Estimated by a model fitted to DFT

Compound, Theory, Remark, Work of separation (WoS) [J/m^2]
LiAlSi(100) (F-43m) with a KMnF3(100) (Pm-3m) overlayer, estimated r2SCAN+rVV10, -, 2.09
Pm-3m TaIr3(100) on F-43m CdSe(100), estimated r2SCAN+rVV10, this method failed a lab check: work of separation, 2.71
TaGe2(0001) (P6222) with a PtSe2(0001) (P-3m1) overlayer, estimated r2SCAN+rVV10, -, 1
Fm-3m BaS(100) on Cc Cu2SnS3(010), estimated r2SCAN+rVV10, -, 0.62